Task: estimate the ML-r2SCAN meta-GGA result for a film of V on a-HfSiO4 (remark: a learned potential made the glass; this method failed a lab check).
Answer: effective metal work function 4.08 eV

Q: What does ML-r2SCAN meta-GGA give for Ag6LaMn2Zn9 (P6/mmm, No. 191)?
A: The bulk modulus is 92 GPa.